Machine-learning estimates for possibly hypothetical materials

- rubidium trisulfide (Rb2S3) in Cc, monoclinic, (33-1)-oriented surface: ML-r2SCAN+rVV10 surface formation energy 0.29 J/m2
- cubic tantalum nitride (100)/cubic rubidium chloride (100) contact, fit 2: ML-r2SCAN+rVV10 with HSE06 band edges (remark: this method failed a lab check) Φ_Bn 0.92 eV
- zirconium yttrium tantalum aluminum oxide glass (Y/(Zr+Y+Ta+Al) = 0.18, Ta/(Zr+Y+Ta+Al) = 0.06, Al/(Zr+Y+Ta+Al) = 0.06): ML-r2SCAN+rVV10 (remark: a learned potential made the glass) ρ 5.56 g cm⁻³
- glassy Co-P-B (16 at.% P and 9 at.% B, balance Co): ML-DFT-r2SCAN (remark: a learned potential made the glass; the modulus is about 15% above a fully relaxed glass's) modulus of elasticity 167 GPa
- Ag2HgGeS4 in Pmn21: ML-DFT-r2SCAN r2SCAN-BTE orientationally averaged lattice thermal conductivity at 300 K in the isotopically pure limit 0.42 W/(m K)
- CaAg5F8(001) slab in I-4, tetragonal: ML-DFT-r2SCAN ionisation energy 6.52 eV
- CuMg2F5 in Cmcm, orthorhombic: ML-r2SCAN0 high-frequency dielectric constant 2.05
- Sr4Sb2Se in I-42d, (211) surface: ML-r2SCAN+rVV10 surface formation energy 0.75 J/m2
- Cu3Se2Ta in Pnma, (031) surface: ML-RPBE RPBE ΔE_ads(*N) -0.22 eV
- CdZnS2(112) slab in P-4m2, tetragonal, from the bulk band edges: ML-DFT-HSE06 ionisation energy 6.63 eV
- cubic ruthenium monosilicide (110) covered by orthorhombic Ba2ZnSb2(010): ML-r2SCAN+rVV10 with HSE06 band edges valence band discontinuity ΔE_v (positive if higher in Ba2ZnSb2) -0.16 eV
- BiNi2FeO6 in R3, (10-11) surface: ML-r2SCAN+U+rVV10 surface formation energy 1.53 J/m2